ML estimates for real and hypothetical materials (not simulated directly).

Within ML-DFT (r2SCAN), Y4CdSe3 (I4/mmm) is found to have a plasma energy ħω_p of 2.64 eV. Tl2TeI2Cl4 (I4/m) was studied in ML-r2SCAN+rVV10, where its hole eff. mass equals 1.61 mₑ. Within ML-r2SCAN+rVV10, K₆HF₃Cl₂ (#12) is found to have an estimated bandgap energy of 4.49 eV. Within ML-r2SCAN+D4, Ta₂PtGa₃ (#194) is found to have an estimated bandgap energy of 0.00 eV. Within ML-r2SCAN+rVV10, amorphous Si51Fe36Al13 oxide (remark: a learned potential made the glass) is found to have an elastic modulus (E) of 70 GPa. The (101̄0) surface plane of VTa₂B₆ (#191) was studied in ML-DFT (r2SCAN), where its surface formation energy equals 2.82 J m-2. Within ML-hybrid DFT (HSE06), AgGaSe₂ (#122) is found to have an estimated bandgap energy of 1.43 eV. Within ML-r2SCAN+rVV10, a two-layer NiCTaH₃O₃ slab (remark: this method failed a lab check) is found to have a work of adhesion of 0.442 J m-2. LaMgCl5 (C2/c) was studied in ML-hybrid DFT (HSE06), where its optical permittivity ε_opt equals 3.13. The (112) surface plane of Ti₇Pd (#139) was studied in ML-DFT (r2SCAN), where its surface formation energy equals 2.03 J m-2. Within an ML model of a dielectric-dependent hybrid + SOC, the KTaO₃/NaSbO₃ heterojunction, (001) orientation, at the in-plane lattice constant of LaScO₃ (remark: this method failed a lab check) is found to have a conduction-band offset (NaSbO₃ minus KTaO₃) of -1.35 eV. Within ML-r2SCAN+rVV10, Fm-3m Rh(111) on Cmc21 Mg2PN3(100) (remark: this method failed a lab check) is found to have an interfacial work of separation of 1.75 J m-2.